Compound	Space group	Case	Theory	Remark	Result
As1 P3 Sn2 Zn2	#5	$\mathrm{S_{As}}$ center, in the growth that favours it most	ML-r2SCAN with HSE06 band edges	further charges may be stable	formation energy (E$_F$ = E$_g$/2) 0.8 eV
a-Si$_{0.79}$B$_{0.21}$O$_x$N$_y$ (N/(N+O) = 0.13)	-	-	ML-r2SCAN+rVV10	a learned potential made the glass	mass density 2.2 g/cm^3
Te2 Y1 Zn1	#38	(100)-oriented surface	ML-r2SCAN+rVV10	-	work function φ 4.2 eV
Si1 Te1 Ti1	#130	(001)-oriented surface	ML-r2SCAN meta-GGA	-	work function φ 4.9 eV
N2 S1 Te2 Y4	#12	-	ML-r2SCAN and r2SCAN+rVV10	-	static dielectric constant 17
HfSi2 on c-BN(001)	-	-	ML-r2SCAN with HSE06 band edges	this method failed a lab check	electron injection barrier 3.2 eV
CdV$_2$O$_6$ (cadmium metavanadate)	#12	$\mathrm{Br_{O}}$ center	ML-r2SCAN with HSE06 band edges	further charges may be stable	trap level E$_t$ − E$_v$ (0/-1) 3.6 eV
amorphous As$_{20}$Ge$_{12}$Y$_{68}$ alloy	-	-	ML-r2SCAN+rVV10	a learned potential made the glass	formation energy per atom (E$_{form}$) -0.8 eV atom⁻¹
R$\bar{3}$c Al$_2$O$_3$(01$\bar{1}$2) contacted by Cmcm Pd$_3$Te$_2$(010), lattice match 2	-	-	ML-r2SCAN+rVV10 with HSE06 band edges	this method failed a lab check	electron injection barrier 4.5 eV
amorphous Ca$_{75}$P$_4$Y$_4$Zr$_{17}$ alloy	-	-	ML-r2SCAN meta-GGA	a learned potential made the glass	mass density 2.2 g/cm^3
crystalline WC electrode on amorphous SiO$_2$	-	-	ML-r2SCAN meta-GGA	a learned potential made the glass	work of separation with slabs frozen at the interface geometry 0.6 J m⁻²
F7 La3 Na1 Te3 Y1	#2	(012)-oriented surface, from the bulk band edges	ML-HSE06 hybrid DFT	-	valence band maximum below the vacuum level 4.8 eV